Surrogate-model predictions

monoclinic hafnium(IV) oxide (space group P2₁/c), complex of a beryllium-on-hafnium substitution and a silicon-on-hafnium substitution
functional: ML-predicted HSE06
remark: shallow levels aren't counted
E_c − ε(0/1+): 4.93 eV